Rough figures, taken from calculations and perturbed at random.

The approximate DFT-r2SCAN result for the upper-bound migration energy Em parallel to the (2 0 -1) plane of migration of the lithium interstitial in β-gallia (singly positive) is about 1.1 eV.
Method: approximate DFT-r2SCAN; property: upper limit on E_mig for 3D diffusion; structure: migration of the tungsten interstitial in zircon-type hafnium orthosilicate (doubly positive, unpaired electrons: 2); value: 3.70 eV.
The approximate DFT-r2SCAN result for the upper limit on E_mig for 3D diffusion of migration of the W_{Sn}–V_{Sn} pair in rutile stannic oxide (doubly negative) is 5.64 eV.
If you need the upper limit on E_mig for 3D diffusion for As migration by the vacancy mechanism in AlN (P63mc, wurtzite, on N's site, paired with a vacancy of N, charge +1), approximate DFT-r2SCAN gives about 5.2 eV.
What does approximate DFT-r2SCAN give for the upper limit on E_mig for 3D diffusion of Si migration by the vacancy mechanism in ZnO (P63mc, wurtzite, on Zn's site, paired with a vacancy of Zn, charge 0)? 3.16 eV.
Applied to Cl migration by the interstitial mechanism in SiC (P63mc, 4H, charge -1), approximate DFT-r2SCAN gives the upper limit on E_mig for 3D diffusion as 2.33 eV.
Using approximate DFT-r2SCAN, we find that the upper limit on E_mig for 3D diffusion for migration of the molybdenum interstitial in wurtzite zinc(II) oxide (net charge +4, unpaired electrons: 2) (remark: In r2SCAN a form with the displaced host atom further from the guest, or the host further rearranged, lies up to 0.8 eV below the lowest compact form) is about 0.8 eV.
